Rough figures, taken from calculations and perturbed at random

1. α-quartz SiO2 (space group P3221), boron at a silicon site next to tin replacing a silicon atom: approximate HSE06 binding energy (positive if they attract) (B_Si(-1) + Sn_Si(0) → B_Si–Sn_Si(-1)) -0.09 eV
2. zinc-blende GaAs (space group F-43m), N in place of one As atom paired with N at an As site: approximate HSE06 binding energy (positive if they attract) (N_As(0) + N_As(0) → N_As–N_As(0)) 0.21 eV